## HfGe₇O₁₆ (Immm)
ML-hybrid DFT (HSE06) results
remark: without LO-TO splitting
ω_max(Γ): 874 cm-1

## (1 0 0) NiSn surface (P2₁3)
ML-DFT (r2SCAN) results
electron work function: 4.40 eV